Approximate values from a learned model for known or invented materials.

KLaTe₂O₈ (C2/m, No. 12), (311̄) surface, from the bulk band edges / ML-DFT (r2SCAN) / ionization potential: 7.42 eV
Sn2BP (I-42d), (211) surface, from the bulk band edges / ML-DFT (r2SCAN) / ionization potential: 4.64 eV
Bi₂CuF₁₂ (P1̄, No. 2), (001) surface, from the bulk band edges / ML-r²SCAN+U / ionization potential: 10.00 eV
CeZr₆O₁₄ (Pmm2, No. 25), (010) surface, from the bulk band edges / ML-hybrid DFT (HSE06) / ionization potential: 8.04 eV
BiTlS3 (P21/m), (103) surface, from the bulk band edges / ML-hybrid DFT (HSE06) / ionization potential: 5.80 eV
Fr₂ZnF₅ (P4/mmm, No. 123), (100) surface, from the bulk band edges / ML-DFT (r2SCAN) / ionization potential: 6.16 eV
Ca₃CrN₃ (Cmcm, No. 63), (111) surface, from the bulk band edges / ML-DFT (r2SCAN) / ionization potential: 2.89 eV
CsCa3In2GaP6 (P212121), (010) surface, from the bulk band edges / ML-DFT (r2SCAN) / ionization potential: 3.36 eV
Ca₅Sb₃F (I4/mcm, No. 140), (101) surface, from the bulk band edges / ML-hybrid DFT (HSE06) / ionization potential: 3.05 eV
CdZnS₂ (P4̄m2, No. 115), (112) surface, from the bulk band edges / ML-hybrid DFT (HSE06) / ionization potential: 6.63 eV
Zr₂Cd₃H₂I₁₂ (P3̄m1, No. 164), (101̄0) surface, from the bulk band edges / ML-r²SCAN+rVV10 / ionization potential: 6.22 eV
KLiWO₄ (Cc, No. 9), (010) surface, from the bulk band edges / ML-DFT (r2SCAN) / ionization potential: 7.57 eV
C₁₁H₆O₄ (P1̄, No. 2), (001) surface, from the bulk band edges / ML-DFT (r2SCAN) / ionization potential: 5.67 eV
Sr₂MgWO₆ (P2₁/c, No. 14), (001) surface, from the bulk band edges / ML-r²SCAN+U / ionization potential: 4.80 eV
InN (F-43m), (110) surface, from the bulk band edges / ML-r²SCAN+rVV10 / ionization potential: 5.41 eV
Ti2BeSi2TcO10 (P1), (114) surface, from the bulk band edges / ML-hybrid DFT (HSE06) / ionization potential: 6.08 eV
Al₅P₃Se₃ (I4̄2m, No. 121), (001) surface, from the bulk band edges / ML-r²SCAN+rVV10 / ionization potential: 6.12 eV
CaGaAsO (P4/nmm, No. 129), (102) surface, from the bulk band edges / ML-hybrid DFT (HSE06) / ionization potential: 4.25 eV
Sr₅P₄ (Cmce, No. 64), (100) surface, from the bulk band edges / ML-r²SCAN+rVV10 / ionization potential: 4.64 eV
Sr₂SiO₄ (P2₁/c, No. 14), (001) surface, from the bulk band edges / ML-DFT (r2SCAN) / ionization potential: 4.44 eV
Mg₃Nb₂O₈ (R3̄m, No. 166), (011̄2) surface, from the bulk band edges / ML-hybrid DFT (HSE06) / ionization potential: 8.71 eV
SrSnO₃ (R3̄, No. 148), (0001) surface, from the bulk band edges / ML-DFT (r2SCAN) / ionization potential: 3.84 eV
Ag₂HfTe₃ (C2/m, No. 12), (201̄) surface, from the bulk band edges / ML-DFT (r2SCAN) / ionization potential: 5.04 eV
MnPb₂NbO₈ (Cmmm, No. 65), (100) surface, from the bulk band edges / ML-r²SCAN+U / ionization potential: 6.63 eV
CaLa₃Mn₂TiNbO₁₂ (P2₁, No. 4), (101̄) surface, from the bulk band edges / ML-hybrid DFT (HSE06) / ionization potential: 4.89 eV
Ba₃Al₂O₆ (I4/mmm, No. 139), (001) surface, from the bulk band edges / ML-hybrid DFT (HSE06) / ionization potential: 3.83 eV
PrScS3 (Pnma), (101) surface, from the bulk band edges / ML-hybrid DFT (HSE06) (remark: 4f levels left out) / ionization potential: 6.22 eV
Ga₂AsP (P1, No. 1), (32̄1) surface, from the bulk band edges / ML-hybrid DFT (HSE06) / ionization potential: 5.44 eV
BaSrBe4N4 (P4/mbm), (102) surface, from the bulk band edges / ML-r²SCAN+rVV10 / ionization potential: 3.31 eV
BaSrMgAsSb (Cmc21), (010) surface, from the bulk band edges / ML-hybrid DFT (HSE06) / ionization potential: 2.82 eV
Tl₂SnAs₂Se₆ (I4̄2m, No. 121), (001) surface, from the bulk band edges / ML-hybrid DFT (HSE06) / ionization potential: 5.16 eV
Sr₄Gd₂TaO₉ (R3̄c, No. 167), (0001) surface, from the bulk band edges / ML-r²SCAN+U / ionization potential: 2.88 eV